ML estimates for known or invented materials

cubic LiBeSb [F4̄3m]
functional: ML-r²SCAN
bulk modulus K: 58 GPa

YB3O6 [P21/c]
functional: ML-r²SCAN
bulk modulus K: 172 GPa

hexagonal Zr [P6₃/mmc], dilute limit of Cu doping
functional: ML-r²SCAN
impurity solution energy relative to its pure element: 0.58 eV

triclinic Rb₆U₂Mo₄O₂₁ [P1̄]
functional: ML-r²SCAN
effective mass of holes: 20.4 m0

ScMn2CP [Cmcm]
functional: ML-r²SCAN
modulus of rigidity (G): 84 GPa

a-Si₀.₇₉Ti₀.₂₁O₂
functional: ML-r²SCAN
remark: a learned potential made the glass
static relative permittivity εr: 5.13

tetragonal Ca₄OF₆(101) surface [P4₂/nmc], from the bulk band edges
functional: ML-HSE06
valence band maximum below the vacuum level: 6.91 eV

monolayer PbI2 on Mg(10-10)
functional: ML-r2SCAN+rVV10
unrelaxed work of adhesion: 0.21 J m⁻²

triclinic NiAl₄ZrO₉(001) surface [P1̄]
functional: ML-r2SCAN+U
valence band maximum below the vacuum level: 6.63 eV

Ru(0001) on NaTaO3(001) (orthorhombic perovskite structure)
functional: ML-r2SCAN+rVV10 with HSE06 band edges
barrier height ΦBn: 0.49 eV

ThCl₄(001) [I4₁/amd] with a NbIr₃(110) [Pm3̄m] overlayer
functional: ML-r2SCAN+rVV10 with HSE06 band edges
remark: this method failed a lab check
barrier height ΦBn: 1.14 eV

monoclinic Nb₂Pd₄Au₃ [C2/m]
functional: ML-r²SCAN
predicted Eg: 0.00 eV

P-62m Pd2Si(10-10) on R-3m B(10-11)
functional: ML-r2SCAN+rVV10
remark: this method failed a lab check
interfacial work of separation: 3.38 J m⁻²

triclinic NaScHP₃S₁₀ [P1̄]
functional: ML-r²SCAN
static dielectric constant κ: 7.3

1L ZrS₃ contacted by ZrSiSe
functional: ML-r2SCAN+rVV10
unrelaxed work of adhesion: 0.30 J m⁻²

HgTl2Te [P4/mmm]
functional: ML-r2SCAN+rVV10
ΔEf: -0.18 eV atom⁻¹

hexagonal Th₃TaNi₁₄B₅ [P6/mmm]
functional: ML-r²SCAN
modulus of rigidity (G): 85 GPa

In3Bi5O12 [I-43m]
functional: ML-evGW0
predicted Eg: 4.13 eV

HfTiO4 [I41/a], interstitial H
functional: ML-HSE06
remark: further charges may be stable
charge-state transition level (+/0) referenced to the VBM: 3.80 eV

SrPb2SeO7 [Pmn21]
functional: ML-HSE06
predicted Eg: 3.93 eV

Ca(111)/HfSi(111) (FeB type) interface
functional: ML-r2SCAN+rVV10
remark: this method failed a lab check
interfacial work of separation: 1.90 J m⁻²

InP/Al0.875Ga0.125As0.5625P0.4375 on InP(110)
functional: ML-HSE06 + spin-orbit coupling
remark: this method failed a lab check
valence band lineup (InP measured from Al₀.₈₇₅Ga₀.₁₂₅As₀.₅₆₂₅P₀.₄₃₇₅): -0.04 eV

tetragonal ScMg₂Ni(001) surface [I4/mmm]
functional: ML-RPBE
RPBE adsorption energy of CH₃: 0.65 eV

monoclinic Lu₂Mg₃O₆(001) surface [C2/m]
functional: ML-r²SCAN
valence band maximum below the vacuum level: 5.33 eV

amorphous SiO2/HfO2 with an oxide layer of Ce
functional: ML-r²SCAN
remark: a learned potential made the glass; this method failed a lab check; the HfO2 is largely crystalline
threshold-voltage change (ΔVTH): -0.486 V

rhombohedral Ge₂S₃ [R3̄m]
functional: ML-r2SCAN+D4
predicted Eg: 0.00 eV

LaS3 [P-421m], (001) surface, from the bulk band edges
functional: ML-HSE06
valence band maximum below the vacuum level: 6.56 eV

NaTmS₂(101̄1) [R3̄m]/NiWO₄(120) [P2/c] heterojunction, lattice match 2
functional: ML-r2SCAN+rVV10 with HSE06 band edges
remark: 4f levels left out
valence band lineup (NaTmS₂ measured from NiWO₄): 1.76 eV

trigonal SrMg₆In₂Pt₆Rh₃ [P3̄m1]
functional: ML-r²SCAN
ΔEf: -0.72 eV atom⁻¹

Mg(0001)/La₂SiO₅(100) (X1 oxyorthosilicate type) interface
functional: ML-r2SCAN+rVV10 with HSE06 band edges
barrier height ΦBn: 1.69 eV

monoclinic La₄IrTeS₂ [P2/m]
functional: ML-r2SCAN+rVV10
modulus of rigidity (G): 32.5 GPa

orthorhombic NiTeO₃ [Pnma]
functional: ML-r2SCAN+U
ΔEf: -1.17 eV atom⁻¹